crystal  symmetry  functional  elastic constant (C11) [GPa]
monoclinic LiYO$_2$  C2/c, no. 15  ML-DFT-r2SCAN  195
Ca3RhCu  P21/m  ML-DFT-r2SCAN  60
monoclinic NpCuO$_2$  C2/m, no. 12  ML-DFT-r2SCAN  156
monoclinic Ti$_4$AlSn  C2/m, no. 12  ML-DFT-r2SCAN  202
CoTi4(AsO4)6  R-3  ML-r2SCAN+U  144
monoclinic K$_3$Li$_6$Nd$_3$P$_2$Se$_{20}$  P2$_1$/m, no. 11  ML-r2SCAN+rVV10  48
Al6Cr5Ag  Immm  ML-DFT-r2SCAN  173
Ba2LaF6  Immm  ML-DFT-r2SCAN  107
orthorhombic BaAgRu$_3$  Fmm2, no. 42  ML-DFT-r2SCAN  170
rhombohedral K$_6$Al$_4$As$_2$Se$_3$S$_9$  R3, no. 146  ML-r2SCAN+rVV10  46
triclinic Ca$_3$Tm$_2$Si$_2$Pt$_8$  P1, no. 1  ML-DFT-r2SCAN  187
orthorhombic YOF  Pbca, no. 61  ML-DFT-r2SCAN  238
monoclinic Cs$_6$Co$_2$O$_5$  C2/m, no. 12  ML-r2SCAN+U+rVV10  44
monoclinic Sr$_4$Li$_2$CoAg$_6$Sn$_{17}$  C2/c, no. 15  ML-DFT-r2SCAN  85
tetragonal YAgRh$_2$  P4/mmm, no. 123  ML-DFT-r2SCAN  191
Hf2In  I4/mcm  ML-DFT-r2SCAN  160